# Properties predicted by machine learning for known or invented materials

Task: estimate the ML-HSE06 result for BaFr2SeS in I4cm.
Answer: predicted energy band gap 2.61 eV

Task: estimate the ML-HSE06 result for monoclinic InNb3O9 in Cc, No. 9.
Answer: predicted energy band gap 4.01 eV

Q: What does ML-HSE06 give for α-AlH4K?
A: The predicted energy band gap is 6.34 eV.

Task: estimate the ML-DD-r²SCANH with spin-orbit coupling result for triclinic BiKO6SeSr in P-1, No. 2.
Answer: predicted energy band gap 3.26 eV

Task: estimate the ML-HSE06 result for tetragonal Cl2Hg in I-42d, No. 122.
Answer: predicted energy band gap 3.44 eV

Q: What does ML-HSE06 give for orthorhombic F9NaNp2 in Pnma, No. 62?
A: The predicted energy band gap is 3.72 eV.

Task: estimate the ML-HSE06 result for tetragonal Cl2F8Na in I422, No. 97.
Answer: predicted energy band gap 0.00 eV

Task: estimate the ML-DD-RSH-CAM with spin-orbit coupling result for tetragonal Ca3Na2O11V3 in P4/nmm, No. 129.
Answer: predicted energy band gap 3.71 eV

Task: estimate the ML-HSE06 result for Ni2FeS3 in P63/mcm.
Answer: predicted energy band gap 0.05 eV

Q: What does ML-HSE06 give for TlHf2SbS6 in P-31m?
A: The predicted energy band gap is 1.74 eV.

Task: estimate the ML-HSE06 result for Mg23ZnSb4As4P8 in Pmm2.
Answer: predicted energy band gap 1.48 eV

Q: What does ML-HSE06 give for monoclinic Mg6MnO36V11 in Cm, No. 8?
A: The predicted energy band gap is 2.48 eV.

Q: What does ML-HSEsol give for Zn2GeO3 in P1?
A: The predicted energy band gap is 2.64 eV.

Q: What does ML-HSE06 give for monoclinic CuTe3TlZr in Cc, No. 9?
A: The predicted energy band gap is 0.68 eV.

Q: What does ML-HSE06 give for monoclinic CoO8P2Ti in P2_1/m, No. 11?
A: The predicted energy band gap is 3.34 eV.

Q: What does ML-HSE06 give for orthorhombic Ba2S5SnZn in P2_12_12, No. 18?
A: The predicted energy band gap is 2.46 eV.